A fitted model's guesses for materials that may not exist (not first-principles results).

ML-DFT (r2SCAN) run on ZrCo5B2 (space group Immm) finished: spin polarisation of current = 41 %